Within ML-HSE, triclinic Cs2Mo4O13 (dicesium tetramolybdate) (P-1) is found to have an ion-clamped dielectric constant of 3.17.
Within ML-r²SCAN, orthorhombic K2LiVO4 (Cmc21) is found to have a high-frequency dielectric constant ε_∞ (r2SCAN) of 2.70.
Within ML-r²SCAN, hexagonal Ca7H12Cl2 (P-6) is found to have an ion-clamped dielectric constant of 3.84.
Within ML-r²SCAN, MgV2O6 (C222) is found to have an ion-clamped dielectric constant of 3.52.
Within ML-HSE, TiNpF6 (R-3) is found to have an ion-clamped dielectric constant of 2.51.
MgAlV4Ag5Te9 (Cm) was studied in ML-r²SCAN, where its high-frequency dielectric constant ε_∞ (r2SCAN) equals 9.8.
Within ML-HSE, monoclinic Ga3Fe4P3Se12S6 (Cm) is found to have an ion-clamped dielectric constant of 6.03.
Within ML-r²SCAN, triclinic Ta2NO7 (P-1) is found to have a high-frequency dielectric constant ε_∞ (r2SCAN) of 4.29.
orthorhombic Bi2Ga4Se9 (P21212) was studied in ML-r²SCAN, where its high-frequency dielectric constant ε_∞ (r2SCAN) equals 8.2.
Within ML-r²SCAN, rhombohedral CoBiO3 (R-3c) is found to have a high-frequency dielectric constant ε_∞ (r2SCAN) of 11.1.
orthorhombic NaCuZrO3 (Pnma) was studied in ML-r²SCAN, where its high-frequency dielectric constant ε_∞ (r2SCAN) equals 4.32.
CaNi2F6 (Pbcn) was studied in ML-r²SCAN, where its ion-clamped dielectric constant equals 2.41.
Within ML-HSE, rhombohedral CdInSbSe (R3m) is found to have an ion-clamped dielectric constant of 9.2.
Mg5TeSe3S (P1) was studied in ML-r²SCAN, where its ion-clamped dielectric constant equals 4.35.
tetragonal BaTiN2 (P4/nmm) was studied in ML-r²SCAN, where its high-frequency dielectric constant ε_∞ (r2SCAN) equals 7.57.
Within ML-r²SCAN, Cu2ZnO4 (P-1) is found to have a high-frequency dielectric constant ε_∞ (r2SCAN) of 9.7.
triclinic TmFeSn2WAu (P1) was studied in ML-r²SCAN, where its ion-clamped dielectric constant equals 24.4.
Within ML-HSE, monoclinic NaAlTi3O8 (Cm) is found to have an ion-clamped dielectric constant of 4.24.
Within ML-HSE, monoclinic SrSnZrO5 (C2/c) is found to have an ion-clamped dielectric constant of 3.50.
orthorhombic caesium aluminium hydride was studied in ML-HSE, where its ion-clamped dielectric constant equals 2.52.
K6RbNa2Al3As2P4 (Ibam) was studied in ML-HSE, where its ion-clamped dielectric constant equals 5.38.
Within ML-r²SCAN, rhombohedral MgZnGe2O6 (R3) is found to have a high-frequency dielectric constant ε_∞ (r2SCAN) of 3.76.
monoclinic Li6AsP2H3O9 (P2) was studied in ML-r²SCAN, where its ion-clamped dielectric constant equals 2.49.
Within ML-r²SCAN, rhombohedral Li5NF2 (R-3m) is found to have an ion-clamped dielectric constant of 3.08.